Surrogate-model predictions

When interstitial titanium (Ti(i)) diffusion in zincblende CdTe (net charge +4) is calculated with ML-HSE, the migration barrier is 1.39 eV.

When a substitutional phosphorus impurity at the oxygen site complexed with a substitutional sodium impurity at the hafnium site (P(O)–Na(Hf)) in m-HfO2 is calculated with ML-estimated HSE, the binding energy of the complex (Na(Hf)′ + P(O)^{•••••••} -> (Na(Hf)–P(O))^{••••••}, energy released on pairing) is 4.47 eV.